crystal, symmetry, case, theory, result
HgV(BO₃)₂(011̄2) surface, R3̄, -, an ML model of the study of adsorption in HSE06 (starting from r²SCAN's structures), adsorption energy of H2O by HSE06 -0.6 eV
Pd₄SnBi₁₂(1 1 0) surface, Im3̄, -, ML-RPBE, adsorption energy of OH by RPBE 0.3 eV
Na₂Ta₅N₈(1 1 0) surface, P2/c, -, ML-r2SCAN meta-GGA, adsorption energy of OOH by r2SCAN 1.9 eV
PdAu2Sb4, C2/m, (201) surface, ML-RPBE, adsorption energy of CO by RPBE -0.1 eV
La₂Ni₂Cd(0 1 0) surface, Cmmm, -, "ML-BEEF-vdW, on RPBE's structures", adsorption energy of H by BEEF-vdW -0.5 eV
MnBeB₂(101̄1) surface, P6̄m2, -, "ML-BEEF-vdW, on RPBE's structures", adsorption energy of H by BEEF-vdW -0.4 eV
AgUCl₆(1 3 1) surface, C2/m, -, an ML model of the study of adsorption in HSE06 (starting from r²SCAN+rVV10's structures), adsorption energy of H by HSE06 0.1 eV
HgBiSb, P1, (100) surface, ML-r2SCAN meta-GGA, adsorption energy of S by r2SCAN -0.2 eV
V6AuAl5, Immm, (112) surface, an ML model of the study of adsorption in HSE06+D4 (starting from r²SCAN+rVV10's structures), adsorption energy of CO by HSE06+D4 -2.4 eV
V₃Si₄As₂(1 0 0) surface, P4/nmm, -, ML-r2SCAN meta-GGA, adsorption energy of Cl by r2SCAN -1.8 eV
Th₃SbAs₃(2 1 0) surface, P2₁3, -, ML-RPBE, adsorption energy of H by RPBE -0.3 eV
Ni₅Cu₃(0 0 1) surface, P4/mmm, -, ML-RPBE, adsorption energy of C by RPBE 2.3 eV